Na8BeW2Se9S2 (C2/m)
functional: ML-DD-RSH-CAM with spin-orbit coupling
estimated band-gap energy: 2.85 eV

Cs4GeS4 (P42/nmc)
functional: ML-G0W0 with spin-orbit coupling
estimated band-gap energy: 4.55 eV

Li₂Cd₅SiTe₈ (I4̄m2)
functional: ML-HSE06
estimated band-gap energy: 1.54 eV

K₂MgNp₂S₆ (C2/m)
functional: ML-HSE06
estimated band-gap energy: 2.66 eV

Co3Zn(P2O7)2 (P21/c)
functional: ML-HSE06
estimated band-gap energy: 4.69 eV

LiMnTl₂Cl₆ (Cm)
functional: ML-HSE06
estimated band-gap energy: 1.39 eV

InCeH₂Te₂ (P6̄m2)
functional: ML-HSE06
estimated band-gap energy: 2.10 eV

Ba₃NdBe₂Sb₅O₁₇ (P2₁)
functional: ML-HSE06
remark: 4f levels left out
estimated band-gap energy: 2.96 eV

K₂SnGeBr₆ (R3)
functional: ML-DD-r²SCANH with spin-orbit coupling
estimated band-gap energy: 2.95 eV

TeHI₂Br (C2)
functional: ML-HSE06
estimated band-gap energy: 2.06 eV

SrNdGaO₄ (P4mm)
functional: ML-HSE06
remark: 4f levels left out
estimated band-gap energy: 4.40 eV

HTaO₃ (R3̄c)
functional: ML-HSE06
estimated band-gap energy: 4.38 eV